Rough figures, taken from calculations and perturbed at random.

Turning to a vacancy (VC) in cubic diamond (C), the approximate r2SCAN (-1/-2) level relative to the valence band maximum amounts to about 4.51 eV.
When interstitial oxygen (Oᵢ) in ferroelectric orthorhombic HfO₂ (remark: the host may rearrange around O_i(+2)) is treated with approximate HSE06, the (+2/0) level relative to the valence band maximum is 0.75 eV.
For the (-1/-2) level relative to the valence band maximum of a pair made of a germanium substitutional and a beryllium substitutional (GeC–BeC) in diamond (C), approximate r2SCAN yields about 3.61 eV.
Entry for a pair made of interstitial nitrogen and fluorine substituting for oxygen (Nᵢ–F_O) in monoclinic HfO₂ (remark: F_O–N_i can rearrange into a lower defect): approximate PBE0 (+3/+2) level relative to the valence band maximum = about 2.25 eV.
The predicted (+2/0) level relative to the valence band maximum for a pair made of silicon substituting for gallium and fluorine substituting for oxygen (SiGa–FO) in beta-Ga₂O₃ (C2/m) (remark: F_O–Si_Ga(0) has rearranged away from the named sites; at or just beyond a band edge in HSE06), using approximate HSE06, is 4.1 eV.
For Mg on Hf's site next to interstitial Cu in monoclinic HfO2 (P21/c), we find the approximate HSE06 (+2/+1) level relative to the valence band maximum to be about 0.28 eV.
This section concerns a pair made of a missing zinc atom and aluminum substituting for zinc (VZn–AlZn) in ZnGaInO₄ (P2/m, ordered mixed crystal) (remark: the host may rearrange around Al_Zn–v_Zn(+2); a lower state of Al_Zn–v_Zn(+2) may be missing), whose (+2/-1) level relative to the valence band maximum in approximate HSE06 is about 0.7 eV.
Note that the approximate HSE06 (0/-1) level relative to the valence band maximum for a pair made of titanium substituting for silicon and magnesium substituting for silicon (TiSi–MgSi) in beta-Si₃N₄ is 1.03 eV.
Approximate r2SCAN predicts the (0/-1) level relative to the valence band maximum for a pair made of phosphorus substituting for silicon and carbon substituting for oxygen (PSi–CO) in α-quartz SiO₂ (remark: C_O–P_Si(-1) is lower with its parts further apart) to be 4.03 eV.
Here the (0/-1) level relative to the valence band maximum for a pair made of lithium substituting for gallium and iron substituting for gallium (LiGa–FeGa) in beta-Ga₂O₃ (C2/m) is given by approximate r2SCAN as 1.09 eV.
For a pair made of interstitial nitrogen and gallium substituting for aluminum (Nᵢ–Ga_Al) in AlN, the approximate r2SCAN (+1/0) level relative to the valence band maximum is about 2.1 eV.
